Task: estimate the ML-HSE06 with spin–orbit coupling result for an In$_{0.5625}$Al$_{0.4375}$P/Al$_{0.9375}$Ga$_{0.0625}$As heterostructure, pseudomorphic on AlAs(001) (remark: this method failed a lab check).
Answer: valence band offset (In$_{0.5625}$Al$_{0.4375}$P relative to Al$_{0.9375}$Ga$_{0.0625}$As) -0.19 eV

Task: estimate the ML-HSE06 with spin–orbit coupling result for an In$_{0.0625}$Ga$_{0.9375}$As$_{0.5625}$Sb$_{0.4375}$/In$_{0.4375}$Al$_{0.375}$Ga$_{0.1875}$As heterostructure, pseudomorphic on InP(001) (remark: this method failed a lab check).
Answer: valence band offset (In$_{0.0625}$Ga$_{0.9375}$As$_{0.5625}$Sb$_{0.4375}$ relative to In$_{0.4375}$Al$_{0.375}$Ga$_{0.1875}$As) 0.56 eV